Throughout this document, values are a machine-learned model's estimates of what the named functional would produce, not calculations or measurements. Some random noise has been added.

At the ML-r²SCAN level, the relaxed separation energy per unit area for Pt(001) deposited over Mn impurities at 6.7e14 cm⁻² on berlinite-type GaPO4(01-12) (remark: not checked against measurements) is 0.3 J/m2.
ML-r²SCAN work of separation (relaxed, with the impurity staying on whichever surface gives the lower energy) for Sn(100)/TaN(001) (rock salt type) with 12.5 atoms/nm² of Mn between film and substrate (remark: not checked against measurements): 3.6 J/m2.
With exchange and correlation described by ML-r²SCAN, the relaxed interfacial work of separation for the Ir(001)/ruthenium diboride-type RuB2(110) interface after the addition of H at a dose of 8.0e14 cm^-2 (remark: not checked against measurements) is 3.01 J/m2.
The ML-r²SCAN result for the relaxed work of adhesion of Al(001) on TiSi2(111) (C54 type) with 8.2 P atoms per square nanometre trapped beneath the film (remark: not checked against measurements) is about 1.1 J/m2.
